Neural-network predictions for known or invented materials.

With ML-r2SCAN+rVV10, we obtain for ordered KAl₀.₅In₀.₅Te₂ (space group P2) a mean lattice thermal conductivity with one isotope of each element at 300 K by the Boltzmann equation in r2SCAN of 0.75 W/(m K).
Calculations on glassy (Y₂O₃)₀.₃₆(SiO₂)₀.₄₁₂(Ta₂O₅)₀.₁₁(HfO₂)₀.₁₁₈ with ML-r2SCAN with HSE06's shift (remark: a learned potential made the glass; this method failed a lab check) yield an estimated Tauc gap of 5.36 eV.
With ML-r2SCANh, we obtain for ordered ZnZr₀.₂₅Ti₀.₇₅N₂ (space group Cm) an estimated band gap of 2.41 eV.
With ML-r2SCAN, we obtain for a dilute Ni solute in In (space group I4/mmm) a heat of solution from its element of 0.95 eV.